Estimates for ideal, clean interfaces

* orthorhombic Mo<sub>2</sub>C (101)/monoclinic ZnV<sub>2</sub>O<sub>6</sub> (10-1) junction: estimated r2SCAN+rVV10 (remark: this method failed a lab check: work of separation) work of separation 2.1 J/m²
* trigonal HfTe<sub>2</sub> (0001)/tetragonal PbClF (001) junction: estimated r2SCAN+rVV10 (remark: this method failed a lab check: work of separation) work of separation 0.2 J/m²